Estimated by a model fitted to DFT

| Crystal | Symmetry | System | Theory | Remark | Result |
|---|---|---|---|---|---|
| cubic diindium trioxide | - | C$_{\mathrm{O}}$-Na$_{\mathrm{In}}$ pair | estimated HSE06 | - | binding energy (energy released on pairing) for C$_{\mathrm{O}}^{6+}$ + Na$_{\mathrm{In}}^{2-}$ ⇌ (C$_{\mathrm{O}}$–Na$_{\mathrm{In}}$)$^{4+}$ 4.84 eV |
| zinc monoxide | - | Be$_{\mathrm{i}}$-Li$_{\mathrm{i}}$ pair | ML-predicted HSE06 | - | binding energy (energy released on pairing) for neutral defects -0.48 eV |
| aluminium nitride | - | Sc$_{\mathrm{Al}}$-Te$_{\mathrm{N}}$ pair | estimated HSE06 | shallow levels aren't counted | (0/+) level relative to the valence band maximum 4.94 eV |
| zinc telluride | - | C$_{\mathrm{Te}}$-Te$_{\mathrm{i}}$ pair | ML-estimated HSE06 | - | binding energy (energy released on pairing) for Fermi energy at the conduction band edge 0.56 eV |
| HfO2 | Pca21 | Ti on Hf's site next to interstitial Be | estimated HSE06 | shallow levels aren't counted | (4-/2-) level relative to the valence band maximum 5.77 eV |
| theta-aluminum(III) oxide | - | N$_{\mathrm{O}}$-F$_{\mathrm{i}}$ pair | ML-estimated HSE06 | shallow levels aren't counted | (2+/4+) level relative to the valence band maximum 0.1 eV |
| gallium mononitride | - | W interstitial migration, q=+4 | ML-r²SCAN | - | migration barrier 1.6 eV |
| Si2N2O | Cmc21 | Al on Si's site next to W on Si's site | ML-estimated HSE06 | shallow levels aren't counted | (0/+) level relative to the valence band maximum 2.87 eV |
| c-boron monoarsenide | - | Si$_{\mathrm{B}}$-Ta$_{\mathrm{B}}$ pair | surrogate HSE06 | - | binding energy (energy released on pairing) for Si$_{\mathrm{B}}^{+}$ + Ta$_{\mathrm{B}}^{0}$ + e⁻ ⇌ (Si$_{\mathrm{B}}$–Ta$_{\mathrm{B}}$)$^{0}$ 0.17 eV |
| 3C-carborundum | F$\bar{4}$3m | Li–vacancy pair moving on the Si sublattice, q=+1 | estimated r²SCAN | - | migration barrier 4.53 eV |
| 2H-tungsten(IV) selenide | P6$_{3}$/mmc | Mo$_{\mathrm{W}}$-Na$_{\mathrm{W}}$ pair | surrogate HSE06 | shallow levels aren't counted | (4-/3-) level relative to the valence band maximum 1.38 eV |
| elemental silicon | - | Cl$_{\mathrm{Si}}$-C$_{\mathrm{i}}$ pair | ML-predicted HSE06 | shallow levels aren't counted | (-/0) level relative to the valence band maximum 1.02 eV |
| magnesium monoxide | - | F$_{\mathrm{O}}$-Hf$_{\mathrm{Mg}}$ pair | ML-HSE06 | - | binding energy (energy released on pairing) for Fermi energy at the valence band edge -1.14 eV |
| cadmium(II) telluride | - | Be$_{\mathrm{i}}$-K$_{\mathrm{i}}$ pair | ML-predicted HSE06 | - | binding energy (energy released on pairing) for Be$_{\mathrm{i}}^{0}$ + K$_{\mathrm{i}}^{+}$ ⇌ (Be$_{\mathrm{i}}$–K$_{\mathrm{i}}$)$^{+}$ 0.19 eV |
| indium monophosphide | - | Ga$_{\mathrm{P}}$-O$_{\mathrm{P}}$ pair | estimated HSE06 | - | binding energy (energy released on pairing) for Ga$_{\mathrm{P}}^{-}$ + O$_{\mathrm{P}}^{+}$ ⇌ (Ga$_{\mathrm{P}}$–O$_{\mathrm{P}}$)$^{0}$ 0.65 eV |
| alpha-quartz SiO2 | P3221 | interstitial Cu next to interstitial K | ML-estimated HSE06 | - | binding energy (energy released on pairing) for Cu$_{\mathrm{i}}^{+}$ + K$_{\mathrm{i}}^{+}$ ⇌ (Cu$_{\mathrm{i}}$–K$_{\mathrm{i}}$)$^{2+}$ -0.91 eV |
| rutile SnO2 | P42/mnm | interstitial Cl next to interstitial F | estimated HSE06 | - | binding energy (energy released on pairing) for Cl$_{\mathrm{i}}^{+}$ + F$_{\mathrm{i}}^{0}$ ⇌ (Cl$_{\mathrm{i}}$–F$_{\mathrm{i}}$)$^{+}$ 0.76 eV |
| monoclinic hafnium zirconate | Pc | Ga$_{\mathrm{Hf}}$-S$_{\mathrm{O}}$ pair, long-range-ordered alloy | ML-HSE06 | shallow levels aren't counted | (5+/7+) level's depth below the conduction band minimum 4.92 eV |
| GaAs | F-43m | S migration by the interstitial mechanism, zinc-blende, charge +1 | ML-r²SCAN | - | migration barrier 1.14 eV |
| monoclinic zirconium(IV) oxide | P2$_{1}$/c | As$_{\mathrm{Zr}}$-Be$_{\mathrm{Zr}}$ pair | ML-HSE06 | - | binding energy (energy released on pairing) for As$_{\mathrm{Zr}}^{-}$ + Be$_{\mathrm{Zr}}^{2-}$ ⇌ (As$_{\mathrm{Zr}}$–Be$_{\mathrm{Zr}}$)$^{3-}$ 0.17 eV |
| zinc-blende SiGe | F$\bar{4}$3m | P replacing Ge paired with vanadium replacing Ge, long-range-ordered alloy | ML-estimated HSE06 | - | binding energy (energy released on pairing) for neutral defects 1.53 eV |
| aluminium arsenide | - | Cl$_{\mathrm{As}}$-I$_{\mathrm{As}}$ pair | surrogate HSE06 | shallow levels aren't counted | (2+/4+) level relative to the valence band maximum 0.57 eV |
| molybdenite (moly disulfide) | P6$_{3}$/mmc | Br$_{\mathrm{S}}$-Cu$_{\mathrm{Mo}}$ pair | ML-predicted HSE06 | shallow levels aren't counted | (2-/-) level relative to the valence band maximum 0.96 eV |
| bixbyite scandium sesquioxide | Ia$\bar{3}$ | Sb interstitial migration, q=+3 | ML-r²SCAN | - | migration barrier 1.87 eV |
| C | Fd-3m | Au migration by the vacancy mechanism, diamond-cubic, on C's site, paired with a vacancy of C, charge -1 | ML-predicted HSE06 | - | migration barrier 9.89 eV |
| orthorhombic yttrium(III) fluoride | Pnma | S interstitial migration, q=0 | ML-estimated HSE06 | - | migration barrier 0.58 eV |